Estimates for ideal, clean interfaces

Pm-3m MgPd(110) on Fm-3m TaN(100)
functional: estimated r2SCAN+rVV10
W<sub>sep</sub>: 1.96 J/m2

Zr(10-10)/NiAs(10-11)
functional: estimated r2SCAN+rVV10
W<sub>sep</sub>: 4.01 J/m2

Ni<sub>3</sub>Sn<sub>4</sub>(100)/HgF<sub>2</sub>(110)
functional: estimated r2SCAN+rVV10
remark: this method failed a lab check: work of separation
W<sub>sep</sub>: 2.29 J/m2

Ni<sub>3</sub>N(0001)/BeO(10-10)
functional: estimated r2SCAN+rVV10
remark: this method failed a lab check: work of separation
W<sub>sep</sub>: 1.68 J/m2

HoN(100) covered by Cu2ZnGeS4(001)
functional: estimated r2SCAN+rVV10
W<sub>sep</sub>: 1.01 J/m2

HfH<sub>2</sub>(101)/tetragonal GeO<sub>2</sub>(100)
functional: estimated r2SCAN+rVV10
remark: this method failed a lab check: work of separation
W<sub>sep</sub>: 2.34 J/m2

Na(111)/6H SiC(0001)B
functional: estimated r2SCAN+rVV10
remark: this method failed a lab check: work of separation
W<sub>sep</sub>: 2.3 J/m2

WO<sub>2</sub>(100)/CuZn(110) interface
functional: estimated r2SCAN+rVV10
remark: this method has passed no lab check, and failed one on pairs that react
W<sub>sep</sub>: 1.39 J/m2

P63/m Nb3S4(10-10) on Fm-3m Pt(100)
functional: estimated r2SCAN+rVV10
W<sub>sep</sub>: 2.66 J/m2

Pm-3m PdCu3(100) on C2/c Bi2Ti4O11(100)
functional: estimated r2SCAN+rVV10
remark: this method failed a lab check: work of separation
W<sub>sep</sub>: 0.69 J/m2

BaF<sub>2</sub>(110)/tetragonal ZrO<sub>2</sub>(100)
functional: estimated r2SCAN+rVV10
W<sub>sep</sub>: 0.97 J/m2

Na(110)/Ba<sub>2</sub>NF(10-14)
functional: estimated r2SCAN+rVV10
remark: this method failed a lab check: work of separation
W<sub>sep</sub>: 0.34 J/m2

I4/mmm Pt2Si(101) on Cmcm HfSi2(021)
functional: estimated r2SCAN+rVV10
W<sub>sep</sub>: 2.5 J/m2

Ta<sub>2</sub>C(01-11)/Cr(110)
functional: estimated r2SCAN+rVV10
W<sub>sep</sub>: 4 J/m2

Th(110)/SrNb<sub>4</sub>O<sub>6</sub>(001)
functional: estimated r2SCAN+rVV10
W<sub>sep</sub>: 1.93 J/m2

FeNi<sub>3</sub>(110)/CuAl<sub>2</sub>(110)
functional: estimated r2SCAN+rVV10
W<sub>sep</sub>: 4.19 J/m2

Pm-3n Nb3Ge(100) on P-31m SrSb2O6(10-12)
functional: estimated r2SCAN+rVV10
remark: this method failed a lab check: work of separation
W<sub>sep</sub>: 3.58 J/m2

I4/mcm Ta2Ni(211) on P63/mmc CuS(0001)
functional: estimated r2SCAN+rVV10
W<sub>sep</sub>: 4.19 J/m2

LaNi<sub>2</sub>(110)/cubic C(100)
functional: estimated r2SCAN+rVV10
remark: this method failed a lab check: work of separation
W<sub>sep</sub>: 3.66 J/m2

MgBr<sub>2</sub>(0001)/CaCN<sub>2</sub>(11-20)
functional: estimated r2SCAN+rVV10
W<sub>sep</sub>: 0.28 J/m2

ZrH<sub>2</sub>(101)/MoSi<sub>2</sub>(110)
functional: estimated r2SCAN+rVV10
W<sub>sep</sub>: 2.89 J/m2

ZrW<sub>2</sub>(110)/Pt<sub>3</sub>Ge<sub>2</sub>(100)
functional: estimated r2SCAN+rVV10
W<sub>sep</sub>: 5.07 J/m2

Li<sub>2</sub>CO<sub>3</sub>(001)/RuAl(110) interface
functional: estimated r2SCAN+rVV10
remark: this method failed a lab check: a work of adhesion's change between two substrates
W<sub>sep</sub>: 0.39 J/m2

hexagonal Co(0001)/ZrSi(010)
functional: estimated r2SCAN+rVV10
W<sub>sep</sub>: 3.83 J/m2

Sc<sub>2</sub>C(0001)/NiTe<sub>2</sub>(0001)
functional: estimated r2SCAN+rVV10
W<sub>sep</sub>: 2.43 J/m2

P63mc BeO(10-10) on P4/nmm BaZrN2(001)
functional: estimated r2SCAN+rVV10
W<sub>sep</sub>: 1.04 J/m2

AuBr(001)/RuSi(100)
functional: estimated r2SCAN+rVV10
W<sub>sep</sub>: 0.67 J/m2

I4/mcm Mo5Si3(110) on P63/mmc MoS2(0001)
functional: estimated r2SCAN+rVV10
remark: this method failed a lab check: work of separation
W<sub>sep</sub>: 1.03 J/m2

Fd-3m YNi2(110) on Im-3m Li(100)
functional: estimated r2SCAN+rVV10
W<sub>sep</sub>: 1.9 J/m2

NiSi(001)/MgSe(100)
functional: estimated r2SCAN+rVV10
remark: this method failed a lab check: work of separation
W<sub>sep</sub>: 0.71 J/m2

PrMg<sub>2</sub>(110)/BaAg<sub>2</sub>(112)
functional: estimated r2SCAN+rVV10
W<sub>sep</sub>: 1.58 J/m2

WB(001)/Mg(10-11)
functional: estimated r2SCAN+rVV10
W<sub>sep</sub>: 2.54 J/m2